Estimates, from a fitted model

# ML-estimated static dielectric constant; ML-estimated Hill shear modulus [GPa]; ML-estimated formation enthalpy [eV/atom]; ML-estimated highest optical mode frequency [cm⁻¹]; ML-estimated forbidden gap [eV]
Cu2CoSi2O7 = 7.2 47 -2.07 1016 2.97
Ca0.94Sr1.06RuO4 = 14.1 56 -2.43 702 0.69
MnNbO3 = 21.6 67 -2.59 703 2.26
PbSn0.48Ti0.52O3 = 799 53 -2.08 701 3.22
BaAs2H4O4 = 7.5 13 -1.31 2076 4.14
La2MgSnS6 = 19.8 33 -1.74 369 1.75
SmTiNbO6 = 33.5 68 -3.35 860 3.54
Ca2FeWO6 = 21.1 61 -2.65 801 1.37
potassium tetraiodopalladate (K2PdI4) = 5.7 5.7 -1.09 209 1.32
SrSn(AsO4)2 = 9.1 37 -1.99 943 4.00
Sr2MnC2O7 = 9.0 35 -2.44 1494 4.99
Cd0.61Mg0.39O = 15.2 63 -1.98 472 3.25
CsPH3NO3 (#14) = 5.6 10 -1.55 2720 5.87
LaMgBi2AsO4 = 24.1 33 -2.01 633 1.33
KSm(MoO4)2 = 10.2 26 -2.54 921 3.79
CaCo0.92Al0.16Si1.52Pt0.4O6 = 9.2 60 -2.62 1021 2.84